# Properties predicted by machine learning (not first-principles results)

AlxGa1−xN (x = 0.1875)/InxGa1−xN (x = 0.25) heterojunction grown on In0.0625Ga0.9375N(0001) by ML-HSE06 with spin–orbit coupling (remark: this method failed a lab check) → electron barrier from the first layer into the second -0.85 eV
InxGa1−xAs (x = 0.5)/AlAs heterojunction grown on Zn0.375Cd0.625Se(001) by ML-HSE06 with spin–orbit coupling (remark: this method failed a lab check) → electron barrier from the first layer into the second 0.61 eV